1L MoSi2N4/Zn(0001) / ML-r2SCAN+rVV10 / unrelaxed interfacial cleavage energy 0.4 J/m^2
1L BiOBr/IrTe2 / ML-r2SCAN+rVV10 / unrelaxed interfacial cleavage energy 0.2 J/m^2
monolayer h-BN on NiSi2(110) / ML-r2SCAN+rVV10 / unrelaxed interfacial cleavage energy 0.3 J/m^2
monolayer BiOCl on Re(10-10) / ML-r2SCAN+rVV10 / unrelaxed interfacial cleavage energy 0.6 J/m^2
1L h-BN/CoSi2(111) / ML-r2SCAN+rVV10 / unrelaxed interfacial cleavage energy 0.3 J/m^2
1L ZrSe2/Hf(10-10) / ML-r2SCAN+rVV10 / unrelaxed interfacial cleavage energy 2.4 J/m^2
monolayer MoSi2N4 on Ti2CCl2 / ML-r2SCAN+rVV10 / unrelaxed interfacial cleavage energy 0.3 J/m^2
monolayer SnS2 on VS2 / ML-r2SCAN+rVV10 / unrelaxed interfacial cleavage energy 0.2 J/m^2
1L ZrS2/IrO2(110) / ML-r2SCAN+rVV10 / unrelaxed interfacial cleavage energy 0.4 J/m^2
1L BiOBr/Ni(100) / ML-r2SCAN+rVV10 / unrelaxed interfacial cleavage energy 0.7 J/m^2
1L SnS/NbN(100) / ML-r2SCAN+rVV10 / unrelaxed interfacial cleavage energy 1.6 J/m^2
1L arsenene/Au(110) / ML-r2SCAN+rVV10 / unrelaxed interfacial cleavage energy 1.0 J/m^2
1L ZrS2/Sn(101) / ML-r2SCAN+rVV10 / unrelaxed interfacial cleavage energy 0.5 J/m^2
monolayer α-In2Se3 (octahedral In down) on CoSi2(111) / ML-r2SCAN+rVV10 / unrelaxed interfacial cleavage energy 1.2 J/m^2
1L PtSe2/Cd(10-10) / ML-r2SCAN+rVV10 / unrelaxed interfacial cleavage energy 0.5 J/m^2
monolayer MoSi2N4 on NbC(100) / ML-r2SCAN+rVV10 / unrelaxed interfacial cleavage energy 0.5 J/m^2